Estimates for ideal, clean interfaces

- film of V(110) (Im-3m) on La(100) (Fm-3m): ML-predicted r²SCAN+rVV10 interfacial work of separation 2.8 J/m^2
- Fm-3m Co2FeAl(100) on I4/mcm SrS2(001): ML-predicted r²SCAN+rVV10 (remark: this method failed a lab check: work of separation) interfacial work of separation 2.7 J/m^2
- Os(0001)–scheelite-type SrMoO4(001) interface: ML-predicted r²SCAN+rVV10 (remark: this method failed a lab check: a work of adhesion's change between two substrates) interfacial work of separation 0.9 J/m^2
- Fdd2 Y3Ge5(001) on P63/mmc Cd(10-10): ML-predicted r²SCAN+rVV10 interfacial work of separation 1.3 J/m^2